Output of a DFT surrogate for materials that may not exist (not first-principles results)

ML-r2SCAN+rVV10 predicts that amorphous Sn₆₂Te₃₀In₈ (remark: a learned potential made the glass) has an energy of formation ΔE_f of -0.01 eV atom⁻¹.
ML-HSE gives orthorhombic Rb₂CdSiTe₄ (P2₁2₁2, No. 18) a predicted band gap of 2.06 eV.
ML-r2SCAN+rVV10 with HSE06 band edges predicts that Ba vacancy in Ba2Zn3Se5 (Cmc21) (in the growth that favours it most) (remark: further charges may be stable) has a defect formation enthalpy with the Fermi energy at midgap of 0.68 eV.
ML-r2SCAN with HSE06's shift predicts that amorphous Ge76Mg24 oxide (remark: a learned potential made the glass; this method failed a lab check) has a predicted optical band gap (Tauc) of 4.20 eV.
ML-r²SCAN gives hexagonal Pt₆Zn₂Si (P6̄2m, No. 189) a predicted band gap of 0.00 eV.
ML-r²SCAN gives rhombohedral Sc₅As₂C₃ (R3̄m, No. 166) an average linear thermal expansivity at T = 300 K of 9.5 ppm/°C.
ML-r²SCAN predicts that orthorhombic Sc₃ZrC₃O (Pmmm, No. 47) has an E_f of -1.39 eV atom⁻¹.
ML-r²SCAN gives tetragonal Co₂Fe₄MoAl (P4/mmm, No. 123) a predicted band gap of 0.00 eV.
ML-r2SCAN on a learned potential's paths gives migration of the zinc vacancy in trigonal RaZnO₂ (P3₁21, No. 152) (ion charge: 2, path: the easiest) a migration barrier of 2.26 eV.
ML-r²SCAN predicts that LiUS2 (P1) has a high-frequency dielectric constant ε_∞ (r2SCAN) of 10.8.
ML-r²SCAN gives a (201̄) slab of monoclinic La₃CoNi (C2/m, No. 12) an E_vac − E_F of 2.65 eV.
ML-HSE predicts that cubic Ca₈Ru₅ (F4̄3m, No. 216) has a predicted band gap of 0.00 eV.
ML-r²SCAN gives monoclinic RbCo₁₀AgO₁₆ (C2/m, No. 12) (at T = 300 K) an isotopically pure κ_ph of 18.2 W m-1 K-1.
ML-HSE06 + SOC predicts that the Si₀.₃₁₂₅Ge₀.₆₅₆₂₅Sn₀.₀₃₁₂₅–Si heterointerface on a (110) AlAs substrate (remark: this method failed a lab check) has a conduction band step from Si₀.₃₁₂₅Ge₀.₆₅₆₂₅Sn₀.₀₃₁₂₅ to Si of -0.43 eV.
ML-r2SCAN+U predicts that trigonal MgCrIrO₆ (P3̄1c, No. 163) has a compression modulus of 141 GPa.
ML-HSE gives trigonal MgZnSeTe (P3m1, No. 156) a high-frequency dielectric constant of 5.65.